# Neural-network predictions for real and hypothetical materials

When ZrSiB3W2O (I-4m2, no. 119) is calculated with ML-r2SCAN meta-GGA, the electron-phonon resistivity at 300 K is 33.1 μΩ·cm.

We ran ML-r2SCAN+rVV10 on monoclinic Hf2Te(100) on top of titanium dioxide (100) (P42/mnm) (remark: this method failed a lab check) and found that its W_sep is 1.77 J m-2.